Compound, Symmetry, Case, Functional, Remark, Formation energy (EF = Eg/2) [eV]
ZrSnS₃, #62, "substitutional N impurity at the S site, optimal growth conditions for forming the defect", ML-r2SCAN+rVV10 with HSE06 band edges, further charges may be stable, 1.02